| Compound | Space group | Method | Remark | Predicted band gap Eg [eV] |
|---|---|---|---|---|
| PdF2 | P42/nmc | ML-HSE06 | - | 3.00 |
| NbSeF2 | P-1, no. 2 | ML-HSE06 | - | 0.88 |
| Ga3GeSbAs2 | Imm2, no. 44 | ML-HSE06 | - | 0.76 |
| Ga2In2ZnBaTe4 | R3, no. 146 | ML-HSE06 | - | 1.05 |
| Sn4PtFe2 | I-42d, no. 122 | ML-HSE06 | - | 0.00 |
| Sr2(SeO4)2·H2O | P3121, no. 152 | ML-G0W0 with spin-orbit coupling | - | 7.37 |
| C4H7I2NSn2 | Cc, no. 9 | ML-HSE06 | - | 2.94 |
| RhMnO4 | P2/m, no. 10 | ML-HSE06 | - | 0.07 |
| BiAs3S6 | P213, no. 198 | ML-HSE06 | - | 2.48 |
| InLiAs2O7 | Pc, no. 7 | ML-HSE06 | - | 4.77 |
| Ra4Ag2O13 | P-1, no. 2 | ML-HSE06 | - | 1.68 |
| NaYMg4Se6 | P-3m1 | ML-HSE06 | - | 2.94 |
| Zn9Be3Y3B18O43 | P21/c, no. 14 | ML-evGW0 | - | 3.25 |
| Hf2TeS6 | C2/m, no. 12 | ML-GW (G0W0 from r2SCAN) | - | 2.00 |
| MgBaH4 | I-4m2, no. 119 | ML-G0W0 with spin-orbit coupling | - | 4.45 |
| Sc2Nd2SrO7 | P42/mnm, no. 136 | ML-HSE06 | 4f levels left out | 5.52 |